Surrogate-model predictions

Rh2P(110) (Fm-3m)/CdZnTe2(100) (P-4m2) [zincblende (110)] interface; ML-estimated r²SCAN+rVV10 (remark: this method failed a lab check: work of separation); work of separation: 1.3 J/m²
Sn(100) (I41/amd)/BaAg5(10-10) (P6/mmm) interface; ML-estimated r²SCAN+rVV10; work of separation: 1.3 J/m²
LuMg(110) (Pm-3m)/CuBSe2(101) (I-42d) interface; ML-estimated r²SCAN+rVV10 (remark: this method failed a lab check: work of separation); work of separation: 2.2 J/m²
CoGa(110) (Pm-3m)/Pd4Se(100) (P-421c) interface; ML-estimated r²SCAN+rVV10; work of separation: 3.4 J/m²